Machine-learning estimates, not calculations

zinc-blende SiC, vanadium in an interstitial position adjacent to Mn in an interstitial position by surrogate HSE -> complex binding energy for EF at the VBM (isolated defects minus complex) -1.52 eV
monoclinic ZrO2, substitutional Nb impurity at the Zr site adjacent to a substitutional Mg impurity at the Zr site by surrogate HSE -> complex binding energy for (Mg_Zr-Nb_Zr)^-2 formed from Mg_Zr^-2 + Nb_Zr^0 (isolated defects minus complex) 0.11 eV
polar orthorhombic HfO2 (space group Pca21), substitutional Mg impurity at the Hf site adjacent to a substitutional Fe impurity at the Hf site by estimated HSE -> complex binding energy for (Fe_Hf-Mg_Hf)^-1 formed from Fe_Hf^0 + Mg_Hf^-1 (isolated defects minus complex) 0.63 eV
β-Ga2O3 (space group C2/m), Si on Ga's site next to interstitial Fe by ML-estimated HSE -> complex binding energy for (Si_Ga-Fe_i)^+1 formed from Si_Ga^+1 + Fe_i^0 (isolated defects minus complex) -0.07 eV
Si, Cl in an interstitial position adjacent to substitutional Bi by estimated HSE -> complex binding energy for (Bi_Si-Cl_i)^+2 formed from Bi_Si^+1 + Cl_i^+1 (isolated defects minus complex) -0.37 eV
alpha-quartz SiO2 (space group P3221), Be on Si's site next to F on O's site by ML-predicted HSE -> complex binding energy for (Be_Si-F_O)^-1 formed from Be_Si^-2 + F_O^+1 (isolated defects minus complex) 4.44 eV
wurtzite GaN (space group P63mc), Hf on Ga's site next to Mg on Ga's site by ML-HSE -> complex binding energy for neutral pair from neutral constituents (isolated defects minus complex) 3.61 eV